Surrogate-model predictions

Task: estimate the estimated r2SCAN+rVV10 result for Ti5Al2C3(0001) (R-3m)/V5Si3(101) (I4/mcm).
Answer: W_sep 4.23 J/m²

Task: estimate the estimated r2SCAN+rVV10 result for Pmn21 Cu2MgSiSe4(110) on Pna21 MgSiN2(100).
Answer: W_sep 0.88 J/m²

Q: What does estimated r2SCAN+rVV10 give for ZnTe(110) (F-43m)/Cu3TaS4(110) (P-43m)?
A: The W_sep is 0.53 J/m².

Task: estimate the estimated r2SCAN+rVV10 result for Cmcm ScGe(001) on P63/mmc CuS(0001).
Answer: W_sep 1.78 J/m²

Q: What does estimated r2SCAN+rVV10 give for Ru(0001) (P63/mmc)/BaAu2O4(110) (I41/a) (remark: this method failed a lab check: work of separation)?
A: The W_sep is 2.33 J/m².

Q: What does estimated r2SCAN+rVV10 give for CaCO3(10-14) (R-3c)/As2Te3(100) (C2/m)?
A: The W_sep is 0.24 J/m².

Q: What does estimated r2SCAN+rVV10 give for Ta(110) (Im-3m)/KTaO3(110) (Pm-3m) (remark: this method failed a lab check: work of separation)?
A: The W_sep is 2 J/m².

Q: What does estimated r2SCAN+rVV10 give for HfB2(10-11) (P6/mmm)/RuO2(100) (P42/mnm)?
A: The W_sep is 3.9 J/m².

Q: What does estimated r2SCAN+rVV10 give for TbMg(111) (Pm-3m)/NbTe2(20-1) (C2/m)?
A: The W_sep is 1.94 J/m².

Q: What does estimated r2SCAN+rVV10 give for V3Sb(100) (Pm-3n)/Re(10-11) (P63/mmc)?
A: The W_sep is 5.18 J/m².

Task: estimate the estimated r2SCAN+rVV10 result for IrSi(011) (Pnma)/SrPd2(100) (Fd-3m).
Answer: W_sep 2.84 J/m²

Q: What does estimated r2SCAN+rVV10 give for TiN(100) (Fm-3m)/Gd2O3(110) (Ia-3) (remark: this method failed a lab check: work of separation)?
A: The W_sep is 1.53 J/m².

Q: What does estimated r2SCAN+rVV10 give for AuZn(100) (Pm-3m)/LaPb3(100) (Pm-3m)?
A: The W_sep is 2.01 J/m².

Q: What does estimated r2SCAN+rVV10 give for ScSe(100) (Fm-3m)/CuSe2(101) (Pnnm)?
A: The W_sep is 1.92 J/m².

Q: What does estimated r2SCAN+rVV10 give for Pd5B2(100) (C2/c)/TiSb2(112) (I4/mcm)?
A: The W_sep is 2.55 J/m².

Task: estimate the estimated r2SCAN+rVV10 result for Zr5Te6(10-11) (P-3m1)/Cr(110) (Im-3m).
Answer: W_sep 1.72 J/m²

Q: What does estimated r2SCAN+rVV10 give for TlI(001) (Cmcm)/SrMg2As2(0001) (P-3m1)?
A: The W_sep is 0.48 J/m².

Task: estimate the estimated r2SCAN+rVV10 result for Ti2AlC(0001) (P63/mmc)/PrScO3(100) (Pnma) (remark: this method failed a lab check: work of separation).
Answer: W_sep 2.45 J/m²

Task: estimate the estimated r2SCAN+rVV10 result for LiZnN(110) (F-43m)/CdF2(111) (Fm-3m).
Answer: W_sep 1.27 J/m²

Task: estimate the estimated r2SCAN+rVV10 result for the Re(0001)/SiO2(001) (α-cristobalite structure) interface (remark: this method failed a lab check: a work of adhesion's change between two substrates).
Answer: W_sep 2.58 J/m²

Q: What does estimated r2SCAN+rVV10 give for W(110) (Im-3m)/HfS2(0001) (P-3m1) (remark: this method failed a lab check: work of separation)?
A: The W_sep is 1.45 J/m².

Q: What does estimated r2SCAN+rVV10 give for CuSe2(101) (Pnnm)/PdAs2(100) (Pa-3)?
A: The W_sep is 0.9 J/m².

Task: estimate the estimated r2SCAN+rVV10 result for I4122 CdAs2(110) on P3121 B2O3(01-11).
Answer: W_sep 0.35 J/m²

Q: What does estimated r2SCAN+rVV10 give for Tm(0001) (P63/mmc)/TaSi2(10-10) (P6422)?
A: The W_sep is 3.63 J/m².

Q: What does estimated r2SCAN+rVV10 give for Pd3Sn(100) (Pm-3m)/TiB2(10-11) (P6/mmm)?
A: The W_sep is 3.6 J/m².

Task: estimate the estimated r2SCAN+rVV10 result for the In(101)/Si3N4(10−10) (β-silicon nitride structure) interface (remark: this method failed its lab check).
Answer: W_sep 1.01 J/m²

Task: estimate the estimated r2SCAN+rVV10 result for ScSi(010) (Cmcm)/In(101) (I4/mmm).
Answer: W_sep 1.53 J/m²

Q: What does estimated r2SCAN+rVV10 give for NbSe2(0001) (P63/mmc)/Pt2Si3(0001) (P63/mmc)?
A: The W_sep is 1.25 J/m².

Task: estimate the estimated r2SCAN+rVV10 result for TaVO5(100) (Pnma)/TiO2(101) (P42/mnm).
Answer: W_sep 0.5 J/m²

Task: estimate the estimated r2SCAN+rVV10 result for LaZn(100) (Pm-3m)/Sr3Sn2O7(100) (Cmcm) (remark: this method failed a lab check: work of separation).
Answer: W_sep 1.31 J/m²

Q: What does estimated r2SCAN+rVV10 give for Hf3Te2(001) (I4/mmm)/PrMg(100) (Pm-3m)?
A: The W_sep is 1.1 J/m².

Task: estimate the estimated r2SCAN+rVV10 result for Cmcm TaB(010) on I4/mmm Sr4As2O(101) (remark: this method failed a lab check: work of separation).
Answer: W_sep 1.57 J/m²